crystal & space group & theory & average imaginary part of the interband relative permittivity (800–2500 nm) \\
\hline
AlAuIn3Sb2 & I-4 & ML-r2SCAN+rVV10 & 24.8 \\